Zn0.6875Cd0.3125Se/Zn0.75Mg0.25Se0.9375Te0.0625 on Zn0.875Cd0.125Se(001) by ML-HSE06+SOC (remark: this method failed a lab check) => electron barrier from the first layer into the second 0.37 eV